Surrogate-model predictions

Within ML-r²SCAN+rVV10, the trigonal Ta2N(11-2-1)/tetragonal K2HgO2(110) interface (remark: this method failed a lab check: work of separation) is found to have a work of separation of 2.25 J/m². the tetragonal CaO2(001)/monoclinic BiVO4(010) interface was studied in ML-r²SCAN+rVV10, where its work of separation equals 0.61 J/m². Within ML-r²SCAN+rVV10, the hexagonal Zr(10-10)/tetragonal TiAl(101) interface is found to have a work of separation of 3.53 J/m². the W(110) [Im-3m]/orthorhombic YScO3(100) interface was studied in ML-r²SCAN+rVV10 (remark: this method failed a lab check: work of separation), where its work of separation equals 2.04 J/m². Within ML-r²SCAN+rVV10, Cmcm Hf3AlN(021) on I4/mmm NbGa3(112) is found to have a work of separation of 3.4 J/m². the cubic Ra(100)/tetragonal Nb5Si3(100) interface was studied in ML-r²SCAN+rVV10, where its work of separation equals 1.61 J/m². Within ML-r²SCAN+rVV10, P4/mbm V3B2(110) on P4/mmm BaNb4O6(100) is found to have a work of separation of 4.12 J/m². the rhombohedral CaSnO3(10-14)/cubic K2Te(110) interface was studied in ML-r²SCAN+rVV10, where its work of separation equals 0.87 J/m². Fd-3m YRh2(111) on Cmcm NbB(001) was studied in ML-r²SCAN+rVV10, where its work of separation equals 4.01 J/m². the hexagonal SrAg5(10-10)/orthorhombic Pt2Ge3(100) interface was studied in ML-r²SCAN+rVV10, where its work of separation equals 2.03 J/m². Within ML-r²SCAN+rVV10, the tetragonal Pt2Si(101)/TiSi2(021) [Cmcm] interface is found to have a work of separation of 2.79 J/m². the cubic HfMo2(111)/cubic BAs(110) interface was studied in ML-r²SCAN+rVV10 (remark: this method failed a lab check: work of separation), where its work of separation equals 3.64 J/m². the cubic HfMo2(111)/cubic SnTe(111) interface was studied in ML-r²SCAN+rVV10 (remark: this method failed a lab check: work of separation), where its work of separation equals 2.72 J/m². Within ML-r²SCAN+rVV10, the tetragonal CuAl2(110)/trigonal ZrSe2(0001) interface (remark: this method failed a lab check: work of separation) is found to have a work of separation of 0.64 J/m². Within ML-r²SCAN+rVV10, the cubic LiZnN(100)/monoclinic InTaO4(11-1) interface is found to have a work of separation of 1.14 J/m². the cubic AuZn(110)/tetragonal HgCdTe2(100) [zincblende (110)] interface was studied in ML-r²SCAN+rVV10 (remark: this method failed a lab check: work of separation), where its work of separation equals 1 J/m².